Surrogate-model predictions

Task: estimate the surrogate r2SCAN+rVV10 result for Fe2B (101) deposited on NiSi (011).
Answer: W_sep 4.2 J/m2